Approximate values from a learned model for real and hypothetical materials (not simulated directly):

We ran ML-r²SCAN+rVV10 on a (001) slab of tetragonal TcRbO$_4$ in I4$_1$/a and found that its ionization potential is 7.77 eV. When amorphous As55Ge8Si6Te31 is calculated with an ML model of a learned potential, the density ρ is 4.88 g/cm3. When glassy Ge$_{34}$Se$_{23}$Te$_{43}$ is calculated with ML-r²SCAN+rVV10 (remark: a learned potential made the glass), the density ρ is 5.02 g/cm3. We ran ML-r²SCAN+rVV10 with HSE06 band edges on Ru(0001) on TiO2-ended SrTiO3(001) (cubic perovskite structure) and found that its electron barrier height is 0.39 eV. We ran ML-r²SCAN on the strontium–bismuth anti-site defect pair in monoclinic BiAg$_4$Sr in Cm (charge: 0) and found that its antisite pair formation energy (nearby sites) is 0.88 eV. When Ga3FeO6 in Cmc21 (at 300 K) is calculated with ML-r²SCAN+U, the isotopically pure κ$_{ph}$ is 6.2 W/mK. We ran ML-r²SCAN+rVV10 on glassy Te$_{0.59}$Al$_{0.39}$Ti$_{0.02}$O$_{1.805}$ (remark: a learned potential made the glass) and found that its density ρ is 4.72 g/cm3. When Sb$_2$Te$_2$Se(0001) on top of CoSi$_2$(111) is calculated with ML-r²SCAN+rVV10 (remark: this method failed a lab check), the work of separation is 0.57 J/m2.